Surrogate-model predictions

Task: estimate the ML-estimated HSE06 hybrid DFT result for manganese diffusing interstitially in SiC in F-43m (3C, neutral).
Answer: migration barrier 2.36 eV

Q: What does ML-estimated r2SCAN meta-GGA give for vanadium diffusing interstitially in BAs in F-43m (zinc-blende, +2 charge state)?
A: The migration barrier is 2.05 eV.